Estimated by a model fitted to DFT

1. tetragonal MoSi2(001)/rhombohedral RbYS2(11-20) interface: surrogate r2SCAN+rVV10 (remark: this method failed a lab check: work of separation) work per unit area to separate the interface into two free surfaces 0.95 J/m²
2. monoclinic CuAl(001)/hexagonal NiSb(10-11) interface: surrogate r2SCAN+rVV10 work per unit area to separate the interface into two free surfaces 3.26 J/m²
3. cubic Fe3O4(110)/fcc Pt(110) interface: surrogate r2SCAN+rVV10 work per unit area to separate the interface into two free surfaces 2.7 J/m²
4. cubic Fe(110)/chalcopyrite AgGaTe2(103) interface: surrogate r2SCAN+rVV10 (remark: this method failed a lab check: work of separation) work per unit area to separate the interface into two free surfaces 2.23 J/m²
5. film of Co(0001) on molybdenum disilicide-structured MoSi2(101): surrogate r2SCAN+rVV10 (remark: this method has passed no lab check, and failed one on pairs that react) reversible work per unit area to separate the interface into two free surfaces 4.17 J/m²
6. cubic K2PdCl6(100)/MoSi2-type OsAl2(001) interface: surrogate r2SCAN+rVV10 work per unit area to separate the interface into two free surfaces 1.52 J/m²
7. hexagonal Tb(0001)/CsCl-type YbPd(110) interface: surrogate r2SCAN+rVV10 work per unit area to separate the interface into two free surfaces 2.18 J/m²
8. Fm-3m Rh(110) on Fm-3m ZrN(100): surrogate r2SCAN+rVV10 work per unit area to separate the interface into two free surfaces 3.48 J/m²
9. P63/mmc Ru(0001) on P212121 ZnO2H2(010): surrogate r2SCAN+rVV10 (remark: this method failed a lab check: work of separation) work per unit area to separate the interface into two free surfaces 1.67 J/m²
10. tetragonal SnO2(101)/tetragonal KInTe2(211) interface: surrogate r2SCAN+rVV10 work per unit area to separate the interface into two free surfaces 0.93 J/m²
11. L12 ThRh3(111)/bcc Na(110) interface: surrogate r2SCAN+rVV10 work per unit area to separate the interface into two free surfaces 1.4 J/m²
12. orthorhombic Nb5B6(010)/fcc Ag(100) interface: surrogate r2SCAN+rVV10 work per unit area to separate the interface into two free surfaces 2.82 J/m²
13. tetragonal NbP(101)/orthorhombic SrGa2Te4(010) interface: surrogate r2SCAN+rVV10 (remark: this method failed a lab check: work of separation) work per unit area to separate the interface into two free surfaces 0.89 J/m²
14. cubic Pd3Sn(111)/rhombohedral MoS2(0001) interface: surrogate r2SCAN+rVV10 (remark: this method failed a lab check: work of separation) work per unit area to separate the interface into two free surfaces 0.82 J/m²
15. cubic Cu3TaS4(100)/tetragonal SrMoO4(001) interface: surrogate r2SCAN+rVV10 work per unit area to separate the interface into two free surfaces 0.75 J/m²
16. orthorhombic ZrPtGe(001)/tetragonal TaP(103) interface: surrogate r2SCAN+rVV10 work per unit area to separate the interface into two free surfaces 2.55 J/m²